Properties predicted by machine learning for materials that may not exist:

With ML-DFT-r2SCAN, we obtain for B2O3 (boron trioxide) (Pbcn, #60) an optical polarizability of 3.58 Å³ per formula unit.

Calculations on GaCl2 (gallium dichloride) (P3221, #154) with ML-r²SCAN and r²SCAN+rVV10 yield an optical polarizability of 8.6 Å³ per formula unit.

Calculations on Ag(C4H4P2)(PO2) (C2/c, #15) with ML-r²SCAN and r²SCAN+rVV10 yield an optical polarizability of 18.4 Å³ per formula unit.

Calculations on Ti5Ca2O12 (P-1, #2) with ML-r²SCAN+U and HSE06 yield an optical polarizability of 29.5 Å³ per formula unit.

Calculations on MgN2S2 (P32, #145) with ML-r²SCAN and r²SCAN+rVV10 yield an optical polarizability of 9.0 Å³ per formula unit.

Calculations on MgBiCl5 (C2/c, #15) with ML-DFT-r2SCAN yield an optical polarizability of 21.2 Å³ per formula unit.

With ML-DFT-HSE06, we obtain for La2BaSe4 (Pnma, #62) an optical polarizability of 33.0 Å³ per formula unit.

With ML-DFT-HSE06, we obtain for RbClO4 (rubidium perchlorate) (I41/a, #88) an optical polarizability of 6.44 Å³ per formula unit.